Machine-learning estimates, not calculations

P63/mmc Dy(0001) on Fm-3m TaN(100)
functional: ML-r2SCAN+rVV10
work of separation W_sep: 2.88 J/m²

zirconium disilicide (010) on Ba2ZnN2 (001)
functional: ML-r2SCAN+rVV10
remark: this method failed a lab check: work of separation
work of separation W_sep: 1.36 J/m²

P6/mmm LaGa2(0001) on P-3m1 AgScSe2(10-10)
functional: ML-r2SCAN+rVV10
remark: this method failed a lab check: work of separation
work of separation W_sep: 1.98 J/m²

Co(0001) on ZrO2(110) (polar orthorhombic hafnia structure)
functional: ML-r2SCAN+rVV10
remark: this method failed a lab check: a work of adhesion's change between two substrates
work of separation W_sep: 1.71 J/m²

aluminum diboride (0001) on potassium tetrachloroplatinate (001)
functional: ML-r2SCAN+rVV10
remark: this method failed a lab check: work of separation
work of separation W_sep: 0.22 J/m²

diiron boride (101) on copper gallium diselenide (101)
functional: ML-r2SCAN+rVV10
remark: this method failed a lab check: work of separation
work of separation W_sep: 1.47 J/m²

CuZn(110) on Y-ended YB2(11−21) (aluminium diboride structure)
functional: ML-r2SCAN+rVV10
remark: this method has passed no lab check, and failed one on pairs that react
work of separation W_sep: 2.08 J/m²

Fm-3m ScB12(111) on Cmcm TlI(001)
functional: ML-r2SCAN+rVV10
remark: this method failed a lab check: work of separation
work of separation W_sep: 0.66 J/m²

P63/mmc V2AlC(0001) on Pm-3m BaMoO3(110)
functional: ML-r2SCAN+rVV10
work of separation W_sep: 2.91 J/m²

monoclinic molybdenum dioxide (10-1) on NbGa3 (112)
functional: ML-r2SCAN+rVV10
work of separation W_sep: 1.5 J/m²

lanthanum monoselenide (100) on BaCu2Se2 (100)
functional: ML-r2SCAN+rVV10
remark: this method failed a lab check: work of separation
work of separation W_sep: 1.35 J/m²

Fm-3m ScSb(100) on P6/mmm YGa2(0001)
functional: ML-r2SCAN+rVV10
work of separation W_sep: 1.81 J/m²

P63/mmc Ti2InN(0001) on Im-3m Mo(110)
functional: ML-r2SCAN+rVV10
work of separation W_sep: 5.09 J/m²

strontium metatantalate (001) on HfGeTe4 (010)
functional: ML-r2SCAN+rVV10
work of separation W_sep: 0.45 J/m²

R-3c Ti2O3(01-12) on P21 HfZrO4(10-2) [ferroelectric hafnia (210)]
functional: ML-r2SCAN+rVV10
remark: this method failed a lab check: work of separation
work of separation W_sep: 2.22 J/m²

I4/mmm NbPd3(112) on P63/mmc Er(10-10)
functional: ML-r2SCAN+rVV10
work of separation W_sep: 3.54 J/m²